Bi5Cu6Au(P2Se6)6 (C2, no. 5); ML-DFT-HSE06; predicted electronic band gap: 1.12 eV